Surrogate-model predictions

{"formula": "monoclinic HfO2", "sg": "P21/c", "case": "In replacing a Hf atom paired with a N interstitial", "xc": "ML-predicted HSE06", "remark": "shallow levels aren't counted", "thermodynamic charge transition level (0/-2) from the valence band [eV]": 2.89}
{"formula": "zinc-blende GaP", "case": "1NN complex of Re at a site normally held by Ga with the Sc-on-Ga substitution", "xc": "estimated HSE06", "association energy for Re_Ga(+2) + Sc_Ga(0) → Re_Ga–Sc_Ga(+2) [eV]": 0.1}
{"formula": "2H-WS2", "sg": "P63/mmc", "case": "interstitial F next to interstitial Ni", "xc": "ML-predicted HSE06", "complex binding energy with E_F at the conduction band's bottom [eV]": 0.18}
{"formula": "hexagonal La2O3", "case": "single W atom replacing La in the first coordination shell of P at a site normally held by La", "xc": "surrogate HSE06", "binding energy of the pair in charge state +4 [eV]": 0.45}
{"formula": "BN", "sg": "F-43m", "case": "one Ca atom in place of a host B atom and Zr substituting for B side by side", "xc": "estimated HSE06", "energy lowering upon pairing, Ca_B(-1) + Zr_B(-1) → Ca_B–Zr_B(-2) [eV]": 0.31}
{"formula": "α-Al2O3", "sg": "R-3c", "case": "S on O's site next to S on O's site", "xc": "ML-HSE06", "remark": "shallow levels aren't counted", "+2/0 level, VBM-referenced [eV]": 2.35}
{"formula": "zinc-blende SiGe", "sg": "F-43m", "case": "Sn_Ge-N_i complex, an ordered alloy", "xc": "estimated HSE06", "energy lowering upon pairing, Sn_Ge(0) + N_i(-1) → Sn_Ge–N_i(-1) [eV]": 0.08}
{"formula": "wurtzite AlN", "sg": "P63mc", "case": "B_Al-Cr_i pair", "xc": "estimated HSE06", "energy released by the reaction B_Al(0) + Cr_i(-1) → B_Al–Cr_i(-1) [eV]": 1.32}
{"formula": "bixbyite Y2O3", "case": "Sr on the Y sublattice next to a single Ga atom replacing O", "xc": "ML-predicted HSE06", "binding energy, neutral complex from neutral partners [eV]": 3.18}
{"formula": "In2O3", "case": "Fe interstitial in charge state +4, bixbyite", "xc": "ML-predicted r2SCAN", "migration enthalpy [eV]": 1.18}
{"formula": "zinc-blende GaAs", "case": "Sr in place of one Ga atom beside a Be atom occupying a Ga site", "xc": "ML-HSE06", "remark": "shallow levels aren't counted", "0/-1 transition level relative to the CBM (downward) [eV]": 1.09}
{"formula": "SiO2", "case": "interstitial P in charge state +3, α-quartz", "xc": "estimated HSE06", "kinetic barrier to long-range diffusion [eV]": 1.18}
{"formula": "beta-Si3N4", "sg": "P63/m", "case": "O on N's site next to interstitial Na", "xc": "ML-predicted HSE06", "binding energy (positive if they attract) (O_N(+1) + Na_i(+1) → O_N–Na_i(+2)) [eV]": -0.89}
{"formula": "SnO2", "case": "C interstitial, q = 0, rutile", "xc": "surrogate r2SCAN", "migration energy [eV]": 1.58}
{"formula": "α-CaF2", "case": "O_F substitution next to a K interstitial", "xc": "surrogate HSE06", "energy released by the reaction O_F(0) + K_i(+1) → O_F–K_i(+1) [eV]": 0.28}
{"formula": "monoclinic ZrO2", "sg": "P21/c", "case": "nearest-neighbour pair of substitutional Hf on the Zr site and Zr substituting for O", "xc": "estimated HSE06", "remark": "shallow levels aren't counted", "ε(-1/-2) referenced to the valence band edge [eV]": 4.94}
{"formula": "3C-SiC", "case": "Cu substituting Si and migrating via a Si vacancy in charge state -1", "xc": "ML-r2SCAN", "energy barrier for diffusion (excluding formation) [eV]": 4.29}
{"formula": "ZnSe", "sg": "F-43m", "case": "Sn migration by the interstitial mechanism, zinc-blende, charge +4", "xc": "estimated HSE06", "migration barrier [eV]": 1.77}
{"formula": "diamond cubic Si", "case": "nearest-neighbour pair of an interstitial Mn atom and a single Cl interstitial", "xc": "surrogate HSE06", "energy gain upon Cl_i(+1) + Mn_i(+1) → Cl_i–Mn_i(+2) [eV]": 0.53}
{"formula": "wurtzite BeO", "sg": "P63mc", "case": "O monovacancy and the Hf_Be substitutional defect side by side", "xc": "estimated HSE06", "energy gain upon Hf_Be(+2) + v_O(0) → Hf_Be–v_O(+2) [eV]": 1.93}
{"formula": "monoclinic Ga2O3", "case": "substitutional Li on the Ga site adjacent to substitutional Y on the Ga site", "xc": "ML-predicted HSE06", "remark": "shallow levels aren't counted", "ε(-1/-2) above the valence band maximum [eV]": 1.74}
{"formula": "alpha-Ge", "case": "nearest-neighbor pair of Ti on the Ge site and As replacing a Ge atom", "xc": "ML-predicted HSE06", "binding energy in the neutral charge state [eV]": 0.22}
{"formula": "zinc-blende CdTe", "sg": "F-43m", "case": "first-neighbour pair formed by Ti occupying one Cd site and an empty Te lattice site", "xc": "ML-estimated HSE06", "remark": "shallow levels aren't counted", "location of ε(+2/0) above the valence band edge [eV]": 1.1}
{"formula": "CuAu-type InGaAs2", "case": "complex of the H interstitial and Fe substituting for Ga at nearest-neighbour separation, an ordered alloy", "xc": "ML-predicted HSE06", "fixed-charge binding energy (q = 0) [eV]": 0.77}
{"formula": "wurtzite GaN", "sg": "P63mc", "case": "Te-on-N substitution directly beside N at an interstitial site", "xc": "ML-predicted HSE06", "charge-neutral pair binding energy [eV]": 1.15}
{"formula": "rutile TiO2", "case": "single Sr atom replacing Ti as a nearest neighbour of substitutional K on the Ti site", "xc": "surrogate HSE06", "neutral complex dissociation energy [eV]": 1.02}
{"formula": "ZnTe", "case": "interstitial Pd in charge state +1, zinc-blende", "xc": "ML-estimated r2SCAN", "rate-limiting migration barrier [eV]": 0.32}
{"formula": "HfZrO4", "sg": "Pc", "case": "C on O's site next to Ta on Zr's site, an ordered alloy", "xc": "ML-estimated HSE06", "remark": "shallow levels aren't counted", "ε(-3/-5) − E_V [eV]": 5.56}
{"formula": "rutile GeO2", "case": "nearest-neighbour configuration of one Si atom in place of a host Ge atom and a single Al atom replacing Ge", "xc": "ML-predicted HSE06", "binding energy for Al_Ge(-1) + Si_Ge(0) → Al_Ge–Si_Ge(-1) [eV]": 0}